PbZrO<sub>3</sub>/SrHf<sub>0.5</sub>Ti<sub>0.5</sub>O<sub>3</sub> heterostructure, coherently strained to (001)-oriented Ba<sub>0.5</sub>Pb<sub>0.5</sub>SnO<sub>3</sub> / an ML model of a dielectric-dependent hybrid+SOC (remark: this method failed a lab check) / conduction band offset ΔE<sub>c</sub> (positive if lower in PbZrO<sub>3</sub>): 0.2 eV
bilayer of BiS<sub>2</sub>Se / ML-r2SCAN+rVV10 (remark: this method failed a lab check) / ideal work of separation: 0.32 J/m²
K<sub>2</sub>In<sub>2</sub>Se<sub>3</sub> in No. 189 / ML-HSE06+D3 / predicted band gap: 1.6 eV
amorphous 35.4Al<sub>2</sub>O<sub>3</sub>-22Ta<sub>2</sub>O<sub>5</sub>-42.5SiO<sub>2</sub> (mol%) / ML-HSE06 (remark: a learned potential made the glass) / predicted band gap E<sub>g</sub> including band-tail states: 5.0 eV
Li<sub>3</sub>Cd<sub>3</sub>AuI<sub>6</sub> in No. 2 / ML-r2SCAN / predicted band gap: 2.2 eV
ZnCdSe (6.25% Zn)/In<sub>0.625</sub>Al<sub>0.375</sub>As<sub>0.75</sub>Sb<sub>0.25</sub> heterostructure, coherently strained to (001)-oriented In<sub>0.625</sub>Al<sub>0.375</sub>As / ML-HSE06+SOC (remark: this method failed a lab check) / valence band offset ΔE<sub>v</sub> (positive if lower in In<sub>0.625</sub>Al<sub>0.375</sub>As<sub>0.75</sub>Sb<sub>0.25</sub>): -1.0 eV
(01-12) Sr<sub>6</sub>CaSn(AlO<sub>3</sub>)<sub>6</sub> surface in No. 148 / ML-r2SCAN / γ<sub>surf</sub>: 1.3 J/m²
PbHf<sub>0.75</sub>Sn<sub>0.25</sub>O<sub>3</sub>/PbSnO<sub>3</sub> heterostructure, coherently strained to (001)-oriented SrHfO<sub>3</sub> / an ML model of a dielectric-dependent hybrid+SOC (remark: this method failed a lab check) / conduction band offset ΔE<sub>c</sub> (positive if lower in PbHf<sub>0.75</sub>Sn<sub>0.25</sub>O<sub>3</sub>): -0.6 eV
La<sub>6</sub>Ge<sub>5</sub> in No. 12 / ML-r2SCAN+rVV10 / compression modulus: 57 GPa
Be4Te3Se in P-4m2, Sb on Te's site / ML-r2SCAN with HSE06 band edges (remark: further charges may be stable) / acceptor ionization energy (−1/0): 0.7 eV
MgZrO2(OH)2 in P21/c, (001) surface / ML-r2SCAN+rVV10 / γ<sub>surf</sub>: 1.0 J/m²
Cu<sub>2</sub>BiRuS<sub>5</sub> in No. 111 / ML-r2SCAN+rVV10 / predicted band gap: 0.0 eV
GaB<sub>4</sub>Sb<sub>5</sub> in No. 44, Ag<sub>Ga</sub> defect / ML-r2SCAN+rVV10 with HSE06 band edges (remark: further charges may be stable) / acceptor ionization energy (−1/0): 0.1 eV
CaAl<sub>2</sub>F<sub>8</sub> in No. 12 / ML-r2SCAN+rVV10 / predicted band gap: 7.7 eV
LaScO<sub>2</sub>Se in No. 63 / ML-r2SCAN / ε<sub>s</sub>: 20
PbTiO<sub>3</sub>/YLuO<sub>3</sub> heterostructure, coherently strained to (001)-oriented PbSnO<sub>3</sub> / an ML model of a dielectric-dependent hybrid+SOC (remark: this method failed a lab check) / valence band offset ΔE<sub>v</sub> (positive if lower in YLuO<sub>3</sub>): 0.7 eV
(1-11) Bi<sub>2</sub>La<sub>8</sub>O<sub>15</sub> surface in No. 2, from the bulk band edges / ML-HSE06 / VBM depth below vacuum: 5.1 eV
NaCdAm<sub>2</sub>O<sub>8</sub> in No. 12 / ML-r2SCAN+U / Drude plasma frequency: 1.2 eV
Fr3GaF6 in Fm-3m / ML-r2SCAN / electron effective mass m*: 0.4 m₀
ErHf<sub>3</sub>Ta<sub>3</sub>Sb<sub>2</sub>As in No. 156 / ML-r2SCAN / compression modulus: 138 GPa
CuZnScO<sub>3</sub> in No. 160 / ML-r2SCAN / shear modulus: 44 GPa
K<sub>2</sub>CaSiS<sub>4</sub> in No. 5 / ML-HSE06 / predicted band gap: 4.2 eV
amorphous Ti87Si13 oxide / ML-r2SCAN (remark: a learned potential made the glass) / predicted band gap E<sub>g</sub> including band-tail states: 2.8 eV
Cu(C4H4N2)(SCN) in P21, Sn on N's site / ML-HSE06 (remark: further charges may be stable) / acceptor ionization energy (−1/0): 0.9 eV
CdZnTe<sub>2</sub>(001) covered by TaV<sub>2</sub> / ML-r2SCAN / interface energy per unit area: 0.6 J/m²
(100) GaB<sub>3</sub>As<sub>4</sub> surface in No. 215 / ML-r2SCAN / γ<sub>surf</sub>: 1.2 J/m²
H<sub>3</sub>AuO<sub>3</sub> in No. 146 / ML-HSE06 / predicted band gap: 3.5 eV
H-terminated diamond(111) covered by PtSn / ML-r2SCAN with HSE06 band edges (remark: this method failed a lab check) / electron injection barrier: 4.8 eV
Pd9AgSb2 in P4/mmm / ML-r2SCAN / compression modulus: 162 GPa
R-3m YOF(0001) on P63/mmc Al5C3N(0001) / ML-r2SCAN+rVV10 with HSE06 band edges / valence band offset ΔE<sub>v</sub> (positive if lower in Al<sub>5</sub>C<sub>3</sub>N): -3.4 eV
Y<sub>4</sub>TlCu<sub>9</sub>O<sub>20</sub> in No. 62 / ML-r2SCAN / electron effective mass m*: 1.7 m₀
(100) B<sub>2</sub>SiO<sub>4</sub>Se surface in No. 57 / ML-r2SCAN / VBM depth below vacuum: 6.6 eV